Rough figures, taken from calculations and perturbed at random.

Within the approximate hybrid DFT (HSE06) approximation, the association energy for neutral pair from neutral constituents (energy cost of separating the pair) for the Te_Si–Sn_Si center in elemental silicon (Si) takes the value 0.23 eV.
Approximate r²SCAN+rVV10 with HSE06 band edges puts the ΔE_v (bottom layer relative to the top layer) for ScOBr on PtSTe (remark: this method failed a lab check: barrier for holes) at about 2.85 eV.
For the Zn_Al–F_O center in α-aluminum(III) oxide (R-3c, no. 167), the approximate hybrid DFT (HSE06) association energy for neutral pair from neutral constituents (energy cost of separating the pair) is about 8.0 eV.
With the approximate DFT (r2SCAN) functional, the E(As site, bulk In0.25Ga0.75As) − E(main interface site) for Bi in place of As at the interface of In0.25Ga0.75As on GaAs(001) (1.56×10¹⁴ per cm²) works out to about 0.05 eV.
For the Mg_Hf–Lu_Hf center in monoclinic hafnium(IV) oxide (P21/c, no. 14) (remark: the host may rearrange around Lu_Hf–Mg_Hf(-1)), the approximate PBE0 (−1/−3) charge transition level above the VBM is about 1.9 eV.
The approximate r²SCAN+rVV10 with HSE06 band edges data give the ΔE_c (film relative to the substrate) for the SiC(100) (F-43m)/OsP2(101) interface as about 0.64 eV.
If approximate DFT (r2SCAN) is used for an interfacial Sb_Ge or Sb_Si defect in the Si0.75Ge0.25/Si(001) heterostructure (0.84×10¹⁴ atoms/cm²) (remark: the alloy is an ordered stand-in), the resulting segregation energy from bulk Si0.75Ge0.25 is about 0.02 eV.
Estimated (0/−1) charge transition level above the VBM for C on O's site next to Ge on Si's site in alpha-quartz SiO2 (P3221) (remark: C_O–Ge_Si can rearrange into a lower defect) (approximate DFT (r2SCAN)): 3.88 eV.
The value we adopt for the approximate DFT (r2SCAN) relative energy of the most stable configuration found at 4.47 Å separation (q = -1, closest pair set to zero) of N on O's site next to Si on Hf's site in HfO2 (Pca21) is about 0.25 eV.
For reference, the approximate DFT (r2SCAN) relative energy of the most stable configuration found at 4.24 Å separation (q = -2, closest pair set to zero) for the N_O–N_O center in cubic yttrium sesquioxide (Ia-3, no. 206) is about 0.1 eV.
